Surrogate-model predictions

We ran ML-estimated r²SCAN+rVV10 on a film of BaAg2(011) on hexagonal MoTe2(0001) (remark: this method failed a lab check: work of separation) and found that its work of separation is 0.69 J/m².

When a film of TiSi2(010) [Cmcm] on TaVO5(100) is calculated with ML-estimated r²SCAN+rVV10 (remark: this method failed a lab check: work of separation), the work of separation is 1.06 J/m².

When a film of Rh(100) on Th(100) is calculated with ML-estimated r²SCAN+rVV10, the work of separation is 4.98 J/m².

We ran ML-estimated r²SCAN+rVV10 on Ga(010) on Pt-ended PtCoO2(0001) (delafossite structure) (remark: this method has passed no lab check, and failed one on pairs that react) and found that its work of separation is 4.54 J/m².

When a film of V3S(101) on Ta(110) is calculated with ML-estimated r²SCAN+rVV10, the work of separation is 4.2 J/m².

We ran ML-estimated r²SCAN+rVV10 on a film of TiAl(001) on PtGe(001) and found that its work of separation is 3.85 J/m².

When a TiN(001) coating on TiAl-terminated Ti3AlN(111) is calculated with ML-estimated r²SCAN+rVV10 (remark: this method has passed no lab check, and failed one on pairs that react), the work of separation is 2.71 J/m².

When a film of HoTl(100) on ZrRh3(100) is calculated with ML-estimated r²SCAN+rVV10, the work of separation is 4.51 J/m².

We ran ML-estimated r²SCAN+rVV10 on a film of Al(100) on RbHoSe2(10-14) (remark: this method failed a lab check: work of separation) and found that its work of separation is 0.56 J/m².

We ran ML-estimated r²SCAN+rVV10 on a film of Mg(0001) on HfMo2(111) and found that its work of separation is 3.46 J/m².

We ran ML-estimated r²SCAN+rVV10 on P4/mbm Nb3Si2(110) on Fm-3m Ni(110) and found that its work of separation is 5.23 J/m².

When a film of Ti2C(100) on PaAs2(001) is calculated with ML-estimated r²SCAN+rVV10, the work of separation is 2.09 J/m².

We ran ML-estimated r²SCAN+rVV10 on a Re(0001) coating on B-terminated NbB2(0001) (remark: this method has passed no lab check, and failed one on pairs that react) and found that its work of separation is 5.03 J/m².

We ran ML-estimated r²SCAN+rVV10 on a film of Mo(100) on BaB2Se6(001) (remark: this method failed a lab check: work of separation) and found that its work of separation is 2.85 J/m².

When a film of LiZn(111) on body-centered cubic W(111) is calculated with ML-estimated r²SCAN+rVV10, the work of separation is 3.67 J/m².

When a film of InAs(110) on CaSe(100) is calculated with ML-estimated r²SCAN+rVV10, the work of separation is 0.5 J/m².

When P6/mmm VB2(10-12) on I4/mmm Ba2SnO4(001) is calculated with ML-estimated r²SCAN+rVV10 (remark: this method failed a lab check: work of separation), the work of separation is 1.36 J/m².

We ran ML-estimated r²SCAN+rVV10 on AgMg(110) on K-ended KMgF3(001) (cubic perovskite structure) (remark: this method failed a lab check: a work of adhesion's change between two substrates) and found that its work of separation is 0.32 J/m².

We ran ML-estimated r²SCAN+rVV10 on a film of Cu2ZnSnSe4(001) on KMnF3(100) and found that its work of separation is 0.88 J/m².

We ran ML-estimated r²SCAN+rVV10 on a film of CaTi2O4(001) on Bi2O2Se(101) (remark: this method failed a lab check: work of separation) and found that its work of separation is 1.64 J/m².

We ran ML-estimated r²SCAN+rVV10 on P213 PtAl(110) on Fd-3m Y2Ti2O7(110) (remark: this method failed a lab check: work of separation) and found that its work of separation is 1.67 J/m².

We ran ML-estimated r²SCAN+rVV10 on a film of SmRh(100) on BaSnO3(110) (remark: this method failed a lab check: work of separation) and found that its work of separation is 3.05 J/m².

When a film of Na2S(111) on RbSmS2(0001) is calculated with ML-estimated r²SCAN+rVV10, the work of separation is 0.44 J/m².

We ran ML-estimated r²SCAN+rVV10 on a film of Nb3Pt(111) on PdCoO2(01-15) and found that its work of separation is 4.42 J/m².